Machine-learning estimates, not calculations

crystal & case & functional & remark & thermodynamic charge transition level (+2/0) from the valence band [eV] \\
\hline
wurtzite GaN & Ba on Ga's site next to C on N's site & ML-predicted HSE06 & shallow levels aren't counted & 0.92 \\